Machine-learning estimates, not calculations

Q: What does ML-predicted r2SCAN+rVV10 give for I4/mmm In(001) on R-3c Ga2O3(01-12) (remark: this method failed a lab check: work of separation)?
A: The work of separation W_sep is 0.9 J/m².

Q: What does ML-predicted r2SCAN+rVV10 give for Pnma Sr2Ge(001) on Pnma SrCaGe(001)?
A: The work of separation W_sep is 1.4 J/m².

Task: estimate the ML-predicted r2SCAN+rVV10 result for monoclinic Ba2Bi2O5(100)/cubic KCl(110).
Answer: work of separation W_sep 0.5 J/m²

Q: What does ML-predicted r2SCAN+rVV10 give for P63/mmc MnAs(10-10) on Pm-3m Ti3AlN(100)?
A: The work of separation W_sep is 2.3 J/m².

Q: What does ML-predicted r2SCAN+rVV10 give for F-43m ZnS(111)A on P-3m1 Sm2O2S(0001)?
A: The work of separation W_sep is 0.8 J/m².

Task: estimate the ML-predicted r2SCAN+rVV10 result for CsCl-type ThTe(111)/hexagonal Ti2AlC(0001).
Answer: work of separation W_sep 2.7 J/m²

Task: estimate the ML-predicted r2SCAN+rVV10 result for β-ZrMo2O8(20-1)/cubic AlP(111)A.
Answer: work of separation W_sep 2 J/m²

Q: What does ML-predicted r2SCAN+rVV10 give for rhombohedral Ti5Al2C3(0001)/tetragonal Ba2HfS4(001) (remark: this method failed a lab check: work of separation)?
A: The work of separation W_sep is 1.6 J/m².